Estimates, from a fitted model

For each compound: ML-estimated bulk modulus [GPa]; ML-estimated T_m [K]; ML-estimated polycrystalline Young's modulus [GPa]
Bi<sub>2</sub>IS | 36.0 800 31
erbium indium sulfide Er<sub>3</sub>InS<sub>6</sub> | 77 1700 80
Al2(ZnSi)3 | 79 890 110
SiN<sub>0.0305</sub>C<sub>0.9865</sub>B<sub>0.015</sub> | 204 2500 400
Br<sub>4</sub>CuNa<sub>2</sub> | 17.1 620 18
cesium lithium sulfide CsLiS | 23.0 1100 36
B<sub>9</sub>MgO | 201 2300 360
Y-Rh compound YRh<sub>13</sub> | 236 2100 310